Output of a DFT surrogate for possibly hypothetical materials (not simulated directly).

According to ML-r2SCAN meta-GGA, a ZrNi3/InAlP2(001) Schottky contact has a specific interface energy γi of 0.31 J/m2.
According to ML-r2SCAN meta-GGA, ZrN on AlGaSb2(001) has a specific interface energy γi of 1.29 J/m2.
At the ML-r2SCAN meta-GGA level, a Sc3In/GaSb(100) Schottky contact shows a specific interface energy γi of -0.87 J/m2.
At the ML-r2SCAN meta-GGA level, Y5Si3 on AlGaN2(0001) shows a specific interface energy γi of 0.23 J/m2.
According to ML-r2SCAN meta-GGA, a Cr3Ge/c-BN(001) Schottky contact has a specific interface energy γi of 4.40 J/m2.
At the ML-r2SCAN meta-GGA level, an YTe/GaN(10-10) Schottky contact shows a specific interface energy γi of 0.06 J/m2.
According to ML-r2SCAN meta-GGA, TiPdGe on Ga2AsP(110) has a specific interface energy γi of 0.82 J/m2.
According to ML-r2SCAN meta-GGA, a TaSn2/InGaAs2(110) Schottky contact has a specific interface energy γi of 0.80 J/m2.
According to ML-r2SCAN meta-GGA, a Cd/InGaP2(001) Schottky contact has a specific interface energy γi of 0.49 J/m2.
At the ML-r2SCAN meta-GGA level, Nb5Si3 on InP(110) shows a specific interface energy γi of 0.96 J/m2.
At the ML-r2SCAN meta-GGA level, a TiPdGe/InGaAs2(001) Schottky contact shows a specific interface energy γi of 0.68 J/m2.
According to ML-r2SCAN meta-GGA, a Nb3Au2/CdSe(10-10) Schottky contact has a specific interface energy γi of 0.51 J/m2.